{"formula": "Sc2MgN", "sg": "Pmmn, orthorhombic", "xc": "ML-DFT (r2SCAN)", "resistivity ρ at 300 K [uOhm cm]": 35.5}
{"formula": "USiSb2Te4", "sg": "P21/m", "xc": "ML-DFT (r2SCAN)", "resistivity ρ at 300 K [uOhm cm]": 137}
{"formula": "PdAl6Ge2", "sg": "P63/mmc", "xc": "ML-PBEsol+SOC", "resistivity ρ at 300 K [uOhm cm]": 21.2}
{"formula": "SrGa2Si2", "sg": "I4/mmm, tetragonal", "xc": "ML-DFT (r2SCAN)", "resistivity ρ at 300 K [uOhm cm]": 22.0}
{"formula": "Ti2Pt2N", "sg": "P-3m1, trigonal", "xc": "ML-DFT (PBEsol)", "resistivity ρ at 300 K [uOhm cm]": 29.5}
{"formula": "Ta2Ti3Si", "sg": "P63/mmc, hexagonal", "xc": "ML-DFT (r2SCAN)", "resistivity ρ at 300 K [uOhm cm]": 71}
{"formula": "YFe3Al9", "sg": "R32", "xc": "ML-DFT (r2SCAN)", "resistivity ρ at 300 K [uOhm cm]": 56}
{"formula": "Hf2ZrTi12N18", "sg": "Cmmm, orthorhombic", "xc": "ML-DFT (PBEsol)", "resistivity ρ at 300 K [uOhm cm]": 42.6}